Estimates, from a fitted model

For each compound: ML-estimated Young's modulus [GPa]; ML-estimated atomic volume Ω [Å³]
Na3GdF6 62 13.92
Ti0.01Ta0.99 177 18.07
H2HgS2 20.2 18.24
NdAuSi 117 21.5
ditungsten nitride 385 11.91
Pt0.396Ni0.594Pd0.08Se2 81 18.74
Al5Li4Pt 100 15.51
Ta0.8Nb0.2 168 18.03
Ni7Rh 223 11.35
GeSn2 68 29.9
Fe0.3Cu0.7 137 12.02
Ti0.58Zr0.42B2 551 9.24
Zr0.46Pb1.54O4 147 13.18
Ho2LaO7Ta 203 13.74
Hf0.6Ta0.4C0.82 402 12.85
BGeMo 363 12.13